Surrogate-model predictions

When Mg_i migration in O2Zr [P42/nmc] (tetragonal, doubly positive) is calculated with ML-estimated DFT-HSE06, the migration barrier is 2.09 eV.